Estimates for ideal, clean interfaces

Q: What does ML-predicted r²SCAN+rVV10 give for Fm-3m Co2FeGa(100) on Pnma ZrPtGe(100)?
A: The work of separation is 4.2 J/m².

Q: What does ML-predicted r²SCAN+rVV10 give for TaP(103) covered by Fe2B(101)?
A: The work of separation is 3.1 J/m².

Q: What does ML-predicted r²SCAN+rVV10 give for Zr5Al3C(0001) covered by LiGa(111)?
A: The work of separation is 1.7 J/m².

Task: estimate the ML-predicted r²SCAN+rVV10 result for NaMgF3(010) covered by Co2FeAl(110) (remark: this method failed a lab check: work of separation).
Answer: work of separation 0.6 J/m²

Task: estimate the ML-predicted r²SCAN+rVV10 result for VNi3(001) covered by Ag(111).
Answer: work of separation 3.2 J/m²

Task: estimate the ML-predicted r²SCAN+rVV10 result for P6/mmm SrPd5(0001) on R-3m Ba2PCl(0001) (remark: this method failed a lab check: work of separation).
Answer: work of separation 0.8 J/m²

Task: estimate the ML-predicted r²SCAN+rVV10 result for Zr2Se(100) covered by CoPt(001).
Answer: work of separation 3.7 J/m²

Task: estimate the ML-predicted r²SCAN+rVV10 result for KTaO3(110) covered by Sc5Si3(10-10) (remark: this method failed a lab check: work of separation).
Answer: work of separation 2.3 J/m²

Task: estimate the ML-predicted r²SCAN+rVV10 result for GdSb(100) covered by Co2Si(100).
Answer: work of separation 2.7 J/m²

Q: What does ML-predicted r²SCAN+rVV10 give for Hf2Ge(101) covered by YSi(001)?
A: The work of separation is 2.4 J/m².

Task: estimate the ML-predicted r²SCAN+rVV10 result for PtTe2(0001) covered by Pt(111).
Answer: work of separation 1.8 J/m²

Task: estimate the ML-predicted r²SCAN+rVV10 result for Nb(100) covered by Mo(100).
Answer: work of separation 5.3 J/m²

Task: estimate the ML-predicted r²SCAN+rVV10 result for Pm-3m RuAl(100) on I-4m2 KGa3(112) (remark: this method failed a lab check: work of separation).
Answer: work of separation 3.7 J/m²

Task: estimate the ML-predicted r²SCAN+rVV10 result for trigonal SiO2(10-11) covered by Mo3Ga(110) (remark: this method failed a lab check: work of separation).
Answer: work of separation 3.1 J/m²

Q: What does ML-predicted r²SCAN+rVV10 give for Hf5Te4(110) covered by PdCoO2(0001)?
A: The work of separation is 3.3 J/m².

Q: What does ML-predicted r²SCAN+rVV10 give for Cmcm YSi(010) on P63/mmc NiSb(10-10)?
A: The work of separation is 1.9 J/m².